Neural-network predictions for possibly hypothetical materials (not calculations).

With ML-r²SCAN+U, we obtain for the Al_Sr–Sr_Al double antisite in Sr4Al4O11 (Cmmm) (charge: 0) an energy required to interchange two atoms on nearby lattice sites of 4.44 eV. With ML-r²SCAN, we obtain for As and Zn on each other's sites in Ba3ZnAs2O9 (P63/mmc) (charge: 0) an energy required to interchange two atoms on nearby lattice sites of 2.74 eV. With ML-r²SCAN+rVV10, we obtain for Mn and Nb on each other's sites in NbMn2 (I4/mmm) (charge: 0) an energy required to interchange two atoms on nearby lattice sites of 0.45 eV. Calculations on the O_S–S_O double antisite in HfOS (P213) (charge: 0) with ML-r²SCAN yield an energy required to interchange two atoms on nearby lattice sites of 2.83 eV. With ML-r²SCAN, we obtain for Au and Ti on each other's sites in TiAu2 (I41/amd) (charge: 0) an energy required to interchange two atoms on nearby lattice sites of 1.61 eV. Calculations on the Co_Ta–Ta_Co double antisite in TaCoTc (C2/m) (charge: 0) with ML-r²SCAN yield an energy required to interchange two atoms on nearby lattice sites of 1.31 eV. Calculations on the Ni_Mn–Mn_Ni double antisite in MnNi3Ge2 (P21/m) (charge: 0) with ML-r²SCAN yield an energy required to interchange two atoms on nearby lattice sites of 0.44 eV. Calculations on the Mg_Sb–Sb_Mg double antisite in MgOsSb4 (I4/mcm) (charge: 0) with ML-r²SCAN yield an energy required to interchange two atoms on nearby lattice sites of 2.10 eV. With ML-r²SCAN, we obtain for the As_Pt–Pt_As double antisite in AlAs6Pt3W2 (Fm-3m) (charge: 0) an energy required to interchange two atoms on nearby lattice sites of 1.86 eV. Calculations on one zinc and one boron atom with their lattice sites swapped in zinc orthoborate (Zn3(BO3)2) (C2/c, no. 15) (charge: 0) with ML-r²SCAN yield an energy required to interchange two atoms on nearby lattice sites of 2.62 eV. Calculations on the As_Cs–Cs_As double antisite in Cs12CaBe3Al2Bi3As5 (P1) (charge: 0) with ML-r²SCAN yield an energy required to interchange two atoms on nearby lattice sites of 2.55 eV. With ML-r²SCAN, we obtain for the Ag_Ir–Ir_Ag double antisite in AgIr3 (Pmmn) (charge: 0) an energy required to interchange two atoms on nearby lattice sites of 0.04 eV. With ML-r²SCAN, we obtain for Ce and K on each other's sites in K2Ce(PO4)2 (I41/amd) (charge: 0) an energy required to interchange two atoms on nearby lattice sites of 2.42 eV. With ML-r²SCAN, we obtain for the Zr_Nb–Nb_Zr double antisite in ZrTa5Nb6 (Immm) (charge: 0) an energy required to interchange two atoms on nearby lattice sites of -0.17 eV. Calculations on In and Ni on each other's sites in In3FeCu4Ni4 (P21/m) (charge: 0) with ML-r²SCAN yield an energy required to interchange two atoms on nearby lattice sites of 0.77 eV. With ML-r²SCAN, we obtain for the Ca_In–In_Ca double antisite in CaAuIn (Pnma) (charge: 0) an energy required to interchange two atoms on nearby lattice sites of 1.21 eV. With ML-r²SCAN, we obtain for the As_Mn–Mn_As double antisite in Mn5Co6As (Immm) (charge: 0) an energy required to interchange two atoms on nearby lattice sites of 1.33 eV. With ML-r²SCAN, we obtain for the Zr_Nb–Nb_Zr double antisite in ZrNb3P2 (I4mm) (charge: 0) an energy required to interchange two atoms on nearby lattice sites of 0.12 eV. Calculations on the F_In–In_F double antisite in In8Ir2ClF4 (P-1) (charge: 0) with ML-r²SCAN+rVV10 yield an energy required to interchange two atoms on nearby lattice sites of 2.17 eV. Calculations on paired Ba-on-V and V-on-Ba antisites in BaV2O6 (C2/m) (charge: 0) with ML-r²SCAN yield an energy required to interchange two atoms on nearby lattice sites of 4.86 eV. With ML-r²SCAN+U, we obtain for Ga and Ca on each other's sites in CaLaMnGaF11 (P-1) (charge: 0) an energy required to interchange two atoms on nearby lattice sites of 1.35 eV. Calculations on Pd and Hf on each other's sites in Hf2PdP2 (P63/mmc) (charge: 0) with ML-r²SCAN yield an energy required to interchange two atoms on nearby lattice sites of 3.11 eV. With ML-r²SCAN, we obtain for the Se_Ag–Ag_Se double antisite in Ag8Se (I4/mmm) (charge: 0) an energy required to interchange two atoms on nearby lattice sites of 1.43 eV. With ML-r²SCAN, we obtain for the Cu_Rh–Rh_Cu double antisite in RhCu (P4/mmm) (charge: 0) an energy required to interchange two atoms on nearby lattice sites of -0.06 eV. Calculations on the Nb_Ni–Ni_Nb double antisite in La5Ni2Nb3 (Cmcm) (charge: 0) with ML-r²SCAN yield an energy required to interchange two atoms on nearby lattice sites of 1.09 eV. Calculations on the Cu_Ni–Ni_Cu double antisite in VNi6Cu (P4/mmm) (charge: 0) with ML-r²SCAN yield an energy required to interchange two atoms on nearby lattice sites of -0.14 eV. Calculations on the Sc_Se–Se_Sc double antisite in Sc2Se3 (Pnma) (charge: 0) with ML-r²SCAN+rVV10 yield an energy required to interchange two atoms on nearby lattice sites of 6.73 eV. With ML-r²SCAN, we obtain for the Ti_Zr–Zr_Ti double antisite in ordered Ti0.25Zr0.75O2 (I-42m) (charge: 0) an energy required to interchange two atoms on nearby lattice sites of 0.28 eV. With ML-r²SCAN, we obtain for the Ni_In–In_Ni double antisite in Zr2Ni2In (P4/mbm) (charge: 0) an energy required to interchange two atoms on nearby lattice sites of 1.99 eV. Calculations on Be and Te on each other's sites in Be5Te3Se2 (I-4m2) (charge: 0) with ML-r²SCAN yield an energy required to interchange two atoms on nearby lattice sites of 8.35 eV. Calculations on the Co_Pd–Pd_Co double antisite in CoPd6Rh (Pm-3m) (charge: 0) with ML-r²SCAN yield an energy required to interchange two atoms on nearby lattice sites of 0.17 eV. With ML-r²SCAN, we obtain for the Cr_Fe–Fe_Cr double antisite in FeCr2S4 (C2/m) (charge: 0) an energy required to interchange two atoms on nearby lattice sites of 0.29 eV.